Machine-learning estimates, not calculations

crystal	theory	remark	result
B2 ErMg(110) with an orthorhombic SrRuO$_3$(010) overlayer	surrogate r2SCAN+rVV10	-	work of interfacial separation 4.82 J m-2
zircon-type HfSiO$_4$(110) with a tetragonal SrHCl(001) overlayer	surrogate r2SCAN+rVV10	-	work of interfacial separation 0.28 J m-2
WC-type ZrTe(10$\bar{1}$1) with a tetragonal InBi(102) overlayer	surrogate r2SCAN+rVV10	-	work of interfacial separation 1.56 J m-2
L21 Co$_2$FeAl(111) with a tetragonal ZrSiS(001) overlayer	surrogate r2SCAN+rVV10	-	work of interfacial separation 1.82 J m-2
TiAl(101)–MoC(10$\bar{1}$0) (tungsten carbide type) interface	surrogate r2SCAN+rVV10	this method has passed no lab check, and failed one on pairs that react	work of separation (WoS) 4.8 J m-2
hexagonal Mo$_2$GaC(10$\bar{1}$2) with a CrB-type NiB(010) overlayer	surrogate r2SCAN+rVV10	-	work of interfacial separation 3.17 J m-2
hexagonal VP(10$\bar{1}$0) with an orthorhombic Ti$_9$Se$_2$(010) overlayer	surrogate r2SCAN+rVV10	-	work of interfacial separation 2.15 J m-2
rhombohedral SrNiF$_6$(11$\bar{2}$0) with a tetragonal Sn(101) overlayer	surrogate r2SCAN+rVV10	this method failed a lab check: work of separation	work of interfacial separation 1.91 J m-2
tetragonal Bi$_2$O$_2$Se(103) with a monoclinic Pt$_3$Si(10$\bar{1}$) overlayer	surrogate r2SCAN+rVV10	this method failed a lab check: work of separation	work of interfacial separation 1.37 J m-2
orthorhombic K$_2$Se$_3$(110) with a cubic ZrRh$_3$(100) overlayer	surrogate r2SCAN+rVV10	this method failed a lab check: work of separation	work of interfacial separation 2.23 J m-2
6H SiC(0001)A with a rhombohedral Tl$_2$O(0001) overlayer	surrogate r2SCAN+rVV10	-	work of interfacial separation 0.87 J m-2
orthorhombic SrZrO$_3$(101) with an orthorhombic SrRuO$_3$(010) overlayer	surrogate r2SCAN+rVV10	this method failed a lab check: work of separation	work of interfacial separation 3.44 J m-2
orthorhombic Hf$_3$AlN(010) with a tetragonal Ni$_3$P(101) overlayer	surrogate r2SCAN+rVV10	-	work of interfacial separation 4.67 J m-2
Fm-3m CoSi2(110) on Fd-3m YIr2(110)	surrogate r2SCAN+rVV10	-	work of interfacial separation 4.5 J m-2
1:2 ordered perovskite Ba$_3$MgNb$_2$O$_9$(11$\bar{2}$0) with a cubic CuI(110) overlayer	surrogate r2SCAN+rVV10	-	work of interfacial separation 0.64 J m-2
tetragonal CuGaSe$_2$(110) with a cubic LuNiSb(110) overlayer	surrogate r2SCAN+rVV10	-	work of interfacial separation 1.41 J m-2